Estimated by a model fitted to DFT

Compound & Symmetry & Case & Method & Result \\
\hline
m-O$_{2}$Zr & - & complex formed by Ge replacing Zr and I replacing O (Ge$_{\mathrm{Zr}}$–I$_{\mathrm{O}}$) & estimated HSE06 hybrid DFT & binding energy of the complex for Ge$_{\mathrm{Zr}}^{0}$ + I$_{\mathrm{O}}^{+3}$ → (Ge$_{\mathrm{Zr}}$–I$_{\mathrm{O}}$)$^{+3}$ (energy released on pairing) 1.29 eV \\
α-quartz SiO2 & P3221 & Sn on Si's site next to a vacancy of Si & ML-estimated HSE06 hybrid DFT & binding energy of the complex for Sn$_{\mathrm{Si}}^{0}$ + V$_{\mathrm{Si}}^{-1}$ → (Sn$_{\mathrm{Si}}$–V$_{\mathrm{Si}}$)$^{-1}$ (energy released on pairing) 2.68 eV \\
wurtzite OZn & P6$_{3}$mc & complex formed by Sn replacing Zn and Ni in an interstitial position (Sn$_{\mathrm{Zn}}$–Ni$_{\mathrm{i}}$) & estimated HSE06 hybrid DFT & binding energy of the complex for Sn$_{\mathrm{Zn}}^{+2}$ + Ni$_{\mathrm{i}}^{+2}$ → (Sn$_{\mathrm{Zn}}$–Ni$_{\mathrm{i}}$)$^{+4}$ (energy released on pairing) -1.96 eV \\
sinoite (N$_{2}$OSi$_{2}$) & - & complex formed by C replacing O and Se replacing O (C$_{\mathrm{O}}$–Se$_{\mathrm{O}}$) & ML-predicted HSE06 hybrid DFT & binding energy of the complex for C$_{\mathrm{O}}^{0}$ + Se$_{\mathrm{O}}^{+1}$ → (C$_{\mathrm{O}}$–Se$_{\mathrm{O}}$)$^{+1}$ (energy released on pairing) 1.19 eV \\
4H-CSi & - & complex formed by Cl in an interstitial position and H in an interstitial position (Cl$_{\mathrm{i}}$–H$_{\mathrm{i}}$) & estimated HSE06 hybrid DFT & binding energy of the complex for p-type limit, E$_{F}$ = E$_{v}$ (energy released on pairing) 0.27 eV \\
α-Al2O3 & R-3c & Fe on Al's site next to Sr on Al's site & estimated HSE06 hybrid DFT & binding energy of the complex for Fe$_{\mathrm{Al}}^{0}$ + Sr$_{\mathrm{Al}}^{0}$ → (Fe$_{\mathrm{Al}}$–Sr$_{\mathrm{Al}}$)$^{0}$ (energy released on pairing) 0.94 eV \\
sphalerite TeZn & - & complex formed by N replacing Te and O replacing Te (N$_{\mathrm{Te}}$–O$_{\mathrm{Te}}$) & estimated HSE06 hybrid DFT & binding energy of the complex for neutral pair from neutral constituents (energy released on pairing) 0.09 eV \\
C & Fd$\bar{3}$m & complex formed by Sb on a lattice site and Mn in an interstitial position (Sb$_{\mathrm{C}}$–Mn$_{\mathrm{i}}$) & surrogate HSE06 hybrid DFT & binding energy of the complex for Sb$_{\mathrm{C}}^{+1}$ + Mn$_{\mathrm{i}}^{0}$ → (Sb$_{\mathrm{C}}$–Mn$_{\mathrm{i}}$)$^{+1}$ (energy released on pairing) 0.71 eV \\
rutile O$_{2}$Ti & P4$_{2}$/mnm & complex formed by Al replacing Ti and La replacing Ti (Al$_{\mathrm{Ti}}$–La$_{\mathrm{Ti}}$) & ML-HSE06 hybrid DFT & binding energy of the complex for Al$_{\mathrm{Ti}}^{-1}$ + La$_{\mathrm{Ti}}^{+1}$ → (Al$_{\mathrm{Ti}}$–La$_{\mathrm{Ti}}$)$^{0}$ (energy released on pairing) 0.8 eV \\
cassiterite (O$_{2}$Sn) & - & complex formed by Ca replacing Sn and H in an interstitial position (Ca$_{\mathrm{Sn}}$–H$_{\mathrm{i}}$) & ML-HSE06 hybrid DFT & binding energy of the complex for neutral pair from neutral constituents (energy released on pairing) 3.09 eV \\
ZB AsGa & - & complex formed by a Ga antisite on the As site and C in an interstitial position (Ga$_{\mathrm{As}}$–C$_{\mathrm{i}}$) & surrogate HSE06 hybrid DFT & binding energy of the complex for Ga$_{\mathrm{As}}^{-1}$ + C$_{\mathrm{i}}^{0}$ → (Ga$_{\mathrm{As}}$–C$_{\mathrm{i}}$)$^{-1}$ (energy released on pairing) 1.33 eV \\
bixbyite In$_{2}$O$_{3}$ & - & complex formed by Se replacing O and Cu in an interstitial position (Se$_{\mathrm{O}}$–Cu$_{\mathrm{i}}$) & surrogate HSE06 hybrid DFT & binding energy of the complex for Se$_{\mathrm{O}}^{+2}$ + Cu$_{\mathrm{i}}^{+3}$ → (Se$_{\mathrm{O}}$–Cu$_{\mathrm{i}}$)$^{+5}$ (energy released on pairing) -1.09 eV \\